# Surrogate-model predictions for materials that may not exist (not calculations)

Within ML-r2SCAN+U, Na4NiSi2O7 (space group I-42m) is found to have a shear modulus of 34 GPa.
HfZr2N2 (space group Fddd) was studied in ML-r2SCAN meta-GGA, where its shear modulus equals 108 GPa.
Within ML-r2SCAN+rVV10, La2GaBi (space group Cmcm) is found to have a shear modulus of 29 GPa.
CsCdCl3 (cesium cadmium chloride) (space group P63/mmc) was studied in ML-r2SCAN+rVV10, where its shear modulus equals 10 GPa.
Within ML-r2SCAN meta-GGA, NiIr (space group Cmce) is found to have a shear modulus of 128 GPa.
Within ML-r2SCAN meta-GGA, LaGdSe2F2 (space group Pc) is found to have a shear modulus of 38 GPa.
RbNb5N6 (space group P-3m1) was studied in ML-r2SCAN meta-GGA, where its shear modulus equals 112 GPa.
Y3MgS2 (space group P63/mmc) was studied in ML-r2SCAN meta-GGA, where its shear modulus equals 34 GPa.
Within ML-r2SCAN meta-GGA, Cu4Bi8Ir6Rh3 (space group C2/m) is found to have a shear modulus of 43 GPa.
In2RhSi2 (space group P4/mbm) was studied in ML-r2SCAN meta-GGA, where its shear modulus equals 33 GPa.
Within ML-r2SCAN meta-GGA, ZrAl33Zn9Ir6 (space group R3m) is found to have a shear modulus of 70 GPa.
CsTa4Sb2 (space group I4/mmm) was studied in ML-r2SCAN+rVV10, where its shear modulus equals 28 GPa.
Fe3Co2Ge3Au2 (space group P-3m1) was studied in ML-r2SCAN meta-GGA, where its shear modulus equals 33 GPa.
Ba7H10N2O5 (space group P21) was studied in ML-r2SCAN+rVV10, where its shear modulus equals 20 GPa.
Within ML-r2SCAN+rVV10, Ba3GeS5 (space group Pnma) is found to have a shear modulus of 23 GPa.
PbZrO3 (space group Pnma) was studied in ML-r2SCAN meta-GGA, where its shear modulus equals 73 GPa.